{"formula": "Mg1 Pd4 Sn3 Sr2", "sg": "P2/m, no. 10", "xc": "ML-DFT-r2SCAN", "resistivity–mean free path product along the best axis [×10⁻¹⁶ Ω m²]": 13}
{"formula": "Bi1 Gd1 O4", "sg": "Cmmm, no. 65", "xc": "ML-r²SCAN + spin-orbit coupling", "valence-band spin-splitting constant [eV Å]": 0.000}
{"formula": "I6 In1 Mg1 Rb1", "sg": "C2, no. 5", "xc": "ML-r²SCAN+U+rVV10 shifted to the HSE06 gap", "direct absorption onset at α = 1 μm⁻¹ [eV]": 3.0}
{"formula": "CsRb10Po3H11", "sg": "Amm2", "xc": "ML-r²SCAN shifted to the HSE06 gap + spin-orbit coupling", "long-wavelength Δn": 0.019}
{"formula": "fcc Au (110) covered by cubic TiN (100)", "xc": "ML-r²SCAN+rVV10", "work function difference (TiN minus Au) [eV]": -2.2}
{"formula": "Au4 Ge2 Hf3", "sg": "P6̄2m, no. 189", "xc": "ML-DFT-r2SCAN", "maximum plasma frequency [eV]": 2.9}
{"formula": "Br24 Ce3 In1 Pb4 Sn1", "sg": "P312, no. 149", "xc": "ML-r²SCAN+rVV10 shifted to the HSE06 gap", "real part of the refractive index at 589 nm with the electric field perpendicular to c": 2.1}
{"formula": "MnGa6Si6Pt15", "sg": "Pmm2", "xc": "ML-DFT-r2SCAN", "longitudinal sound velocity [km/s]": 4.4}